Estimates for ideal, clean interfaces

body-centered tetragonal indium (110)/cubic carbon (110) | ML-predicted r2SCAN+rVV10 (remark: this method failed a lab check: work of separation) | work per unit area to separate the interface into two free surfaces 2.19 J m-2
tetragonal tetrapalladium sulfide (100)/tetragonal barium titanate (110) | ML-predicted r2SCAN+rVV10 (remark: this method failed a lab check: work of separation) | work per unit area to separate the interface into two free surfaces 1.25 J m-2